Estimated by a model fitted to DFT

Crystal & Functional & Remark & W_sep [J/m²] \\
\hline
hexagonal Ti2AlC(0001) on hexagonal Na3Sb(10-10) & ML-estimated r2SCAN+rVV10 & this method failed a lab check: work of separation & 1.3 \\
cubic Sr3SnO(100) on cubic Cu3Au(110) & ML-estimated r2SCAN+rVV10 & - & 2.08 \\